Surrogate-model predictions

P-4m2 Ga2AsP(100) [zincblende (110)] on P21/c Sr2B2O5(001) by ML-r2SCAN+rVV10 -> work of separation W$_{sep}$ 1.19 J m-2
BaCO$_3$(100)/MgF$_2$(101) by ML-r2SCAN+rVV10 -> work of separation W$_{sep}$ 0.84 J m-2
AlPO$_4$(10$\bar{1}$2)–La(111) interface by ML-r2SCAN+rVV10 (remark: this method failed a lab check: a work of adhesion's change between two substrates) -> work of separation W$_{sep}$ 1.73 J m-2
PrScO$_3$(100)/OsSi(100) by ML-r2SCAN+rVV10 -> work of separation W$_{sep}$ 2.14 J m-2
NbRu(110)/MgI$_2$(01$\bar{1}$1) by ML-r2SCAN+rVV10 (remark: this method failed a lab check: work of separation) -> work of separation W$_{sep}$ 1.13 J m-2
Fm-3m K2PdCl6(111) on Cccm SrGa2Te4(010) by ML-r2SCAN+rVV10 -> work of separation W$_{sep}$ 0.51 J m-2
Ca(100)/SiO$_2$(001) [P4$_1$2$_1$2] by ML-r2SCAN+rVV10 (remark: this method failed a lab check: work of separation) -> work of separation W$_{sep}$ 2.97 J m-2
YbHg(100)/B$_6$O(10$\bar{1}$1) by ML-r2SCAN+rVV10 (remark: this method failed a lab check: work of separation) -> work of separation W$_{sep}$ 3.22 J m-2